Estimates from a network trained on simulations for real and hypothetical materials

We ran ML-r²SCAN+rVV10 on sodium niobium phosphide (Na6NbP4) [P63mc, no. 186] and found that its highest plasma frequency is 1.28 eV.

When SiGa2 [Pa-3, no. 205] is calculated with ML-r2SCAN, the vibrational free energy (100 K) is 29.0 meV/atom.

When Sr2Co3Si5 [Ibam] is calculated with ML-r2SCAN, the largest atomic moment is 0.92 μB.

We ran ML-r2SCAN on AcSbO4 [R-3m, no. 166] and found that its estimated band gap with spin-orbit coupling is 3.10 eV.

We ran ML-r2SCAN on Ba7SrNd7ZnAu7 [P2/m, no. 10] and found that its interband ε2 (0.75 eV) is 37.7.

We ran ML-r2SCAN on Ca2Sc2O5 [Pnma] and found that its electron mass (along c) is 0.93 m_e.

When titanium manganese silicide (Ti2MnSi2) [P4/mbm, no. 127] is calculated with ML-r2SCAN, the absorption of a small sphere in water (700 to 1350 nm) is 5.33 μm²/μm³.

We ran ML-r²SCAN with HSE06 band edges on a TiH2 contact on BP(001) (remark: this method failed a lab check) and found that its hole barrier is 1.07 eV.

When magnesium calcium selenide (MgCa2Se4) [I4/m, no. 87] is calculated with ML-r²SCAN+rVV10 shifted to the HSE06 gap, the birefringence at long wavelengths is 0.67.

We ran ML-r²SCAN+rVV10 on La6Ti5Sb3S11 [Im-3m, no. 229] and found that its elastic constant (C12) is 42 GPa.

When strontium lanthanum fluoride (SrLa2F8) [C2/m, no. 12] is calculated with ML-HSE06, the birefringence is 0.033.

When sodium lithium lead chloride (NaLiPbCl6) [P312, no. 149] is calculated with ML-r²SCAN+rVV10, the distance to the next conduction band is 4.41 eV.